Surrogate-model predictions

hexagonal TaSi₂ (101̄1)/cubic BaSe (100) interface
functional: surrogate r²SCAN+rVV10
remark: this method failed a lab check: work of separation
work per unit area to separate the interface into two free surfaces: 0.73 J/m²

rhombohedral CaUO₄ (011̄2)/cubic BaF₂ (111) interface
functional: surrogate r²SCAN+rVV10
work per unit area to separate the interface into two free surfaces: 0.49 J/m²

hexagonal Ru (101̄0)/α-Ti₃SiC₂ (0001) interface
functional: surrogate r²SCAN+rVV10
work per unit area to separate the interface into two free surfaces: 5.88 J/m²

NiAs-type RhTe (101̄0)/orthorhombic CaTi₂O₄ (021) interface
functional: surrogate r²SCAN+rVV10
work per unit area to separate the interface into two free surfaces: 2.04 J/m²

rhombohedral Zr₃O (112̄3)/hexagonal MoSe₂ (0001) interface
functional: surrogate r²SCAN+rVV10
remark: this method failed a lab check: work of separation
work per unit area to separate the interface into two free surfaces: 1.46 J/m²

orthorhombic CaZrO₃ (100)/orthorhombic SrSnO₃ (001) interface
functional: surrogate r²SCAN+rVV10
work per unit area to separate the interface into two free surfaces: 3.07 J/m²

tetragonal WSi₂ (001)/rhombohedral RbNdS₂ (0001) interface
functional: surrogate r²SCAN+rVV10
remark: this method failed a lab check: work of separation
work per unit area to separate the interface into two free surfaces: 0.27 J/m²

I4/mmm TaNi2(001) on Fm-3m Pt(111)
functional: surrogate r²SCAN+rVV10
work per unit area to separate the interface into two free surfaces: 4.67 J/m²